1L BiOBr on a ZrTe2 electrode was studied in ML-r²SCAN+rVV10 with HSE06 band edges (remark: this method failed a lab check), where its electron barrier equals 0.1 eV. Within ML-r²SCAN, Mg(OH)2·H2O [#1] is found to have an electronic permittivity of 2.3. Sc2Au [#62] was studied in ML-r²SCAN, where its bulk modulus equals 91 GPa. amorphous La0.59Zr0.41O1.3N0.27 was studied in ML-r²SCAN+rVV10 (remark: a learned potential made the glass), where its formation energy equals -3.3 eV/atom. Ba6PdAgAu2 [#146] was studied in ML-r²SCAN, where its formation energy equals -0.5 eV per atom. Cu2ZnSiS4(110)/BP(111)A, coincidence cell 3 was studied in ML-r²SCAN+rVV10 with HSE06 band edges, where its valence offset (film less substrate) equals -0.5 eV. Te on Mo's site in MoSe2 [P63/mmc] was studied in ML-r²SCAN+rVV10 with HSE06 band edges (remark: further charges may be stable), where its transition level above valence band (0/-1) equals 0.7 eV. Within ML-r²SCAN, Sr2YGe2 [#127] is found to have a plasma frequency of 1.9 eV. Within ML-r²SCAN, dilute-limit Sb incorporation in Nb is found to have a heat of solution from its element of -1.1 eV. Within ML-r²SCAN, LaCu2 on β-Ga2O3(010) is found to have an interface energy of -1.7 J/m². Ca4Be3(SO4)F12 [I-4] was studied in ML-r²SCAN+rVV10, where its predicted band gap equals 7.5 eV. Within ML-r²SCAN+rVV10 with HSE06 band edges, Ge(100) with a HfN(100) overlayer (remark: this method failed a lab check) is found to have an electron barrier of 0.9 eV. A neutral Mg vacancy in Mn5Mg2 [C2/m] (Mg-rich) was studied in ML-r²SCAN, where its formation energy equals 1.6 eV. Within ML-r²SCAN, SrZnAg3Ir2 [#71] is found to have a shear modulus of 38 GPa. Within ML-r²SCAN with HSE06 band edges, Hg on Mg's site in MgHgS2 [P-4m2] (remark: further charges may be stable) is found to have a transition level above valence band (0/-1) of 2.4 eV. Within ML-r²SCAN+rVV10 with HSE06 band edges, P21/c Bi2O3(010) on P63/mmc MoTe2(0001), fit 2 is found to have a valence offset (film less substrate) of -0.7 eV.